# Predictions of a model fitted to DFT for known or invented materials

We ran ML-r2SCAN+rVV10 with HSE06 band edges on the HfN (100)–single-layer PtTe₂ interface (remark: this method failed a lab check) and found that its n-type SBH is 0.69 eV.

We ran ML-r2SCAN+rVV10 with HSE06 band edges on the Ir (100)–single-layer α-In₂Se₃ (tetrahedral In down) interface (remark: this method failed a lab check) and found that its n-type SBH is 0.12 eV.

We ran ML-r2SCAN+rVV10 with HSE06 band edges on the Hf (0001)–single-layer HfS₂ interface (remark: this method failed a lab check) and found that its n-type SBH is 0.43 eV.

When the As (011̄2)–single-layer Bi₂Te₃ interface is calculated with ML-r2SCAN+rVV10 with HSE06 band edges (remark: this method failed a lab check), the n-type SBH is -0.53 eV.

We ran ML-r2SCAN+rVV10 with HSE06 band edges on the TiTe₂–single-layer SnS interface (remark: this method failed a lab check) and found that its n-type SBH is 1.72 eV.

When monolayer MoTe2 on Sb(01-12) is calculated with ML-r2SCAN+rVV10 with HSE06 band edges (remark: this method failed a lab check), the n-type SBH is 0.53 eV.

When the Al (110)–single-layer α-In₂Se₃ (tetrahedral In down) interface is calculated with ML-r2SCAN+rVV10 with HSE06 band edges (remark: this method failed a lab check), the n-type SBH is 0.15 eV.

We ran ML-r2SCAN+rVV10 with HSE06 band edges on the NbN (100)–single-layer ZrS₂ interface (remark: this method failed a lab check) and found that its n-type SBH is 0.33 eV.

When the Re (101̄0)–single-layer PtS₂ interface is calculated with ML-r2SCAN+rVV10 with HSE06 band edges (remark: this method failed a lab check), the n-type SBH is 1.82 eV.

We ran ML-r2SCAN+rVV10 with HSE06 band edges on the Ag (111)–single-layer GaS interface (remark: this method failed a lab check) and found that its n-type SBH is 0.46 eV.

We ran ML-r2SCAN+rVV10 with HSE06 band edges on the PdTe₂–single-layer HfSe₂ interface (remark: this method failed a lab check) and found that its n-type SBH is 0.27 eV.

When the TaC (100)–single-layer Sb₂Te₃ interface is calculated with ML-r2SCAN+rVV10 with HSE06 band edges (remark: this method failed a lab check), the n-type SBH is -0.39 eV.

When the Ir (100)–single-layer GaS interface is calculated with ML-r2SCAN+rVV10 with HSE06 band edges (remark: this method failed a lab check), the n-type SBH is 1.04 eV.

When monolayer GaS on MoSi2(110) is calculated with ML-r2SCAN+rVV10 with HSE06 band edges (remark: this method failed a lab check), the n-type SBH is 0.54 eV.

When the TiS₂–single-layer GeSe interface is calculated with ML-r2SCAN+rVV10 with HSE06 band edges (remark: this method failed a lab check), the n-type SBH is 1.83 eV.

When the Nb (110)–single-layer HfSe₂ interface is calculated with ML-r2SCAN+rVV10 with HSE06 band edges (remark: this method failed a lab check), the n-type SBH is 0.23 eV.